Crystal & Space group & Functional & Result \\
\hline
InGaAs (18.75% In)/AlAsP (68.75% P) heterojunction, pseudomorphic on GaP(001) & - & ML-HSE06 + spin-orbit coupling & estimated first layer's gap 1.08 eV \\
Cd3Re4Tc2O24 & P-1 & ML-r2SCAN+rVV10 shifted to the HSE06 gap & onset of direct absorption at 10 per μm 4.63 eV \\
Pd (001)–Li2O (111) interface & - & ML-r2SCAN+rVV10 & spacing 2.19 Å \\
CaScCu2Ge2 & P-3m1 & ML-r²SCAN & mean interband ε2 from 800 to 2500 nm 14.8 \\